Estimated by a model fitted to DFT

| Crystal | Symmetry | Case | Theory | Remark | Result |
|---|---|---|---|---|---|
| monoclinic HfO2 | - | W on the Hf site paired with a Ni_i interstitial | estimated HSE06 | shallow levels aren't counted | depth of the +3/+2 level below the CBM 3.35 eV |
| 4H-SiC | - | B_Si-K_C pair | surrogate HSE06 | shallow levels aren't counted | ε(0/-1) measured down from the conduction band edge 1.22 eV |
| wurtzite GaN | P63mc | Zn_Ga substitutional defect adjacent to Cu at a site normally held by Ga | ML-predicted HSE06 | shallow levels aren't counted | ε(-2/-3) measured down from the conduction band edge 0.8 eV |